Estimates for ideal, clean interfaces

surrogate r2SCAN+rVV10 run on bcc Li (100) on a hexagonal SrAg₅ (0001) substrate finished: work of separation = 1.7 J/m²
surrogate r2SCAN+rVV10 run on cubic CoSi₂ (111) on a hexagonal Ta₄AlC₃ (0001) substrate finished: work of separation = 4.4 J/m²
surrogate r2SCAN+rVV10 run on orthorhombic FeAl₆ (111) on a cubic ZrRu (100) substrate finished: work of separation = 4.9 J/m²
surrogate r2SCAN+rVV10 run on P4/mbm Ta3B2(110) on Im-3m Mo(110) finished: work of separation = 6.8 J/m²
surrogate r2SCAN+rVV10 run on orthorhombic Ag₃Sn (100) on a 4H SiC (10-10) substrate (remark: this method failed a lab check: work of separation) finished: work of separation = 2.2 J/m²
surrogate r2SCAN+rVV10 run on cubic RbH (110) on an orthorhombic Sr₂SnS₄ (010) substrate finished: work of separation = 0.7 J/m²
surrogate r2SCAN+rVV10 run on hexagonal Dy (0001) on a hexagonal Ta₃AlC₂ (0001) substrate finished: work of separation = 3.6 J/m²
surrogate r2SCAN+rVV10 run on bcc Cs (100) on a cubic ScAuSn (100) substrate (remark: this method failed a lab check: work of separation) finished: work of separation = 1 J/m²
surrogate r2SCAN+rVV10 run on perovskite KTaO₃ (100) on a cubic Ge (100) substrate finished: work of separation = 1.3 J/m²
surrogate r2SCAN+rVV10 run on monoclinic InNbO₄ (110) on a rhombohedral NaInS₂ (10-14) substrate finished: work of separation = 0.9 J/m²
surrogate r2SCAN+rVV10 run on zinc-blende ZnTe (110) on a γ-Sr₂GeSe₄ (100) substrate finished: work of separation = 0.4 J/m²
surrogate r2SCAN+rVV10 run on orthorhombic Na₂PtO₂ (011) on a trigonal SnS₂ (0001) substrate finished: work of separation = 0.6 J/m²